Estimates from a network trained on simulations for known or invented materials:

Formula; Space group; Method; Result
monoclinic Zr₅Pt₄Si₆; Pm, no. 6; ML-r²SCAN; mean linear thermal expansion at 300 K 8.1 ppm/K
orthorhombic Y₄CoSi₃; Pmm2, no. 25; ML-r²SCAN, quasi-harmonic to first order; mean linear thermal expansion at 300 K by r2SCAN 10.0 10⁻⁶/K
pyrite-type AuSb₂; -; ML-r²SCAN; mean linear thermal expansion at 300 K 11.1 ppm/K
trigonal LaBiO₃; P3̄1m, no. 162; ML-r²SCAN, quasi-harmonic to first order; mean linear thermal expansion at 300 K by r2SCAN 6.0 10⁻⁶/K
KTlPb; P4/nmm; ML-r²SCAN, quasi-harmonic to first order; mean linear thermal expansion at 300 K by r2SCAN 28.1 10⁻⁶/K
V8Co; I4/mmm; ML-r²SCAN, quasi-harmonic to first order; mean linear thermal expansion at 300 K by r2SCAN 7.9 10⁻⁶/K
tetragonal Ga₈Pd₈O₇; P4/mmm, no. 123; ML-r²SCAN; mean linear thermal expansion at 300 K 9.4 ppm/K
CsBaSrTaO5; Pmn21; ML-r²SCAN; mean linear thermal expansion at 300 K 12.6 ppm/K
monoclinic RuO; C2, no. 5; ML-r²SCAN; mean linear thermal expansion at 300 K 4.9 ppm/K
orthorhombic Y₂Zr₉SiTe₂O; Amm2, no. 38; ML-r²SCAN, quasi-harmonic to first order; mean linear thermal expansion at 300 K by r2SCAN 8.8 10⁻⁶/K
monoclinic AlTaO₃; C2/m, no. 12; ML-r²SCAN, quasi-harmonic to first order; mean linear thermal expansion at 300 K by r2SCAN 3.1 10⁻⁶/K
triclinic La₃NiGeS₇; P1, no. 1; ML-r²SCAN, quasi-harmonic to first order; mean linear thermal expansion at 300 K by r2SCAN 11.4 10⁻⁶/K
tetragonal Ti₁₈Nb₂Sn₆N₅; P4/m, no. 83; ML-r²SCAN, quasi-harmonic to first order; mean linear thermal expansion at 300 K by r2SCAN 7.9 10⁻⁶/K
rhombohedral Sr₂Zr₇O₁₆; R3̄, no. 148; ML-r²SCAN; mean linear thermal expansion at 300 K 7.4 ppm/K
orthorhombic Cu₂NiGe; Pmmn, no. 59; ML-r²SCAN; mean linear thermal expansion at 300 K 16.7 ppm/K
tetragonal Cd₂GeSiP₄; I4̄, no. 82; ML-r²SCAN, quasi-harmonic to first order; mean linear thermal expansion at 300 K by r2SCAN 5.6 10⁻⁶/K